Machine-learning estimates for known or invented materials

Task: estimate the ML-r2SCAN result for Y8Nb4V4O33 (space group Immm, orthorhombic).
Answer: B/G 2.16

Task: estimate the ML-r2SCAN+rVV10 result for In4SnS7 (space group Pc, monoclinic).
Answer: B/G 2.11

Task: estimate the ML-r2SCAN result for BaAg2Zn (space group C2).
Answer: B/G 3.04

Q: What does ML-r2SCAN+rVV10 give for ZnNiS2 (space group P3m1, trigonal)?
A: The B/G is 2.57.

Task: estimate the ML-r2SCAN result for In8GaB2 (space group Immm).
Answer: B/G 4.95

Task: estimate the ML-r2SCAN+rVV10 result for Bi3AlTe6 (space group Cmc21).
Answer: B/G 2.87

Q: What does ML-r2SCAN+U give for YSb2F12 (space group P2_12_12_1, orthorhombic)?
A: The B/G is 1.89.

Task: estimate the ML-r2SCAN+rVV10 result for La6Sb3B2S (space group C2/m, monoclinic).
Answer: B/G 1.73